Estimated by a model fitted to DFT

| crystal | functional | remark | W_sep [J m⁻²] |
|---|---|---|---|
| Fm3̄m PbF₂(111) grown on P3̄m1 Tm₂O₂S(0001) | surrogate r2SCAN+rVV10 | - | 0.97 |
| I4/m Nb₅Se₄(110) grown on P6₃/mmc MnAs(101̄0) | surrogate r2SCAN+rVV10 | - | 0.81 |
| Pm3̄m ZrIr₃(100) grown on P3̄m1 La₂O₃(0001) | surrogate r2SCAN+rVV10 | this method failed a lab check: work of separation | 1.69 |
| F4̄3m ZnTe(110) grown on Pnma P₂O₅(100) | surrogate r2SCAN+rVV10 | - | 0.12 |
| Fm-3m Pt(110) on I-42d MgGeP2(100) | surrogate r2SCAN+rVV10 | this method failed a lab check: work of separation | 3.47 |
| I4̄2m Cu₂ZnSiTe₄(110) grown on I4̄2d CdSnP₂(110) | surrogate r2SCAN+rVV10 | - | 0.88 |
| P6₃/mmc Zr₃Al₃C₅(0001) grown on Pm3̄m FeRh(111) | surrogate r2SCAN+rVV10 | - | 3.29 |
| CuPd(110) on LiGaO2(100) (β-NaFeO2 structure) | surrogate r2SCAN+rVV10 | this method failed a lab check: a work of adhesion's change between two substrates | 1.74 |
| P63mc CdS(10-10) on I4/mcm CsN3(110) | surrogate r2SCAN+rVV10 | - | 0.12 |
| Si-terminated Ti₃SiC₂(0001) (312 MAX structure)–Pd(001) interface | surrogate r2SCAN+rVV10 | this method has passed no lab check, and failed one on pairs that react | 5.12 |
| R3m Sb2TeSe2(0001) on I41/amd CaCrO4(100) | surrogate r2SCAN+rVV10 | - | 0.3 |
| R3̄m LiCoO₂(101̄4) grown on R3̄m NaYS₂(101̄4) | surrogate r2SCAN+rVV10 | - | 0.6 |
| P3̄m1 Er₂O₂Se(0001) grown on P1̄ Bi₄O₇(010) | surrogate r2SCAN+rVV10 | - | 0.75 |
| F4̄3m InSb(110) grown on R3̄c GaBO₃(101̄1) | surrogate r2SCAN+rVV10 | - | 0.44 |
| I4₁/amd Sn(110) grown on Pbam Ru₅Si₃(010) | surrogate r2SCAN+rVV10 | - | 2.89 |
| P4/mmm TiAl(110) grown on F4̄3m GaSb(110) | surrogate r2SCAN+rVV10 | this method failed a lab check: work of separation | 1.68 |